Machine-learning estimates, not calculations

Si-terminated caesium chloride-structured RuSi (111)–Pt3Sn (111) interface / ML-predicted r²SCAN+rVV10 (remark: this method has passed no lab check, and failed one on pairs that react) / interface separation energy: 3.26 J/m2
Pnma SrRuO3(010) on Cmc21 K2Se3(010) / ML-predicted r²SCAN+rVV10 (remark: this method failed a lab check: work of separation) / work of separation per unit area: 1.28 J/m2
Zr3Al3C5 (0001)/CrGeTe3 (0001) junction / ML-predicted r²SCAN+rVV10 (remark: this method failed a lab check: work of separation) / work of separation per unit area: 1.41 J/m2
Fm-3m TaN(100) on P63/mmc Ti2InN(0001) / ML-predicted r²SCAN+rVV10 / work of separation per unit area: 4.24 J/m2
Nb2Se (100)/ZnF2 (110) junction / ML-predicted r²SCAN+rVV10 (remark: this method failed a lab check: work of separation) / work of separation per unit area: 0.92 J/m2
SiSe2 (010)/rhombohedral GeTe (11-20) junction / ML-predicted r²SCAN+rVV10 / work of separation per unit area: 0.24 J/m2
cubic CdS (100)/Sc2O2S (0001) junction / ML-predicted r²SCAN+rVV10 / work of separation per unit area: 0.43 J/m2
YZn (111)/Ca3VN3 (001) junction / ML-predicted r²SCAN+rVV10 (remark: this method failed a lab check: work of separation) / work of separation per unit area: 1.81 J/m2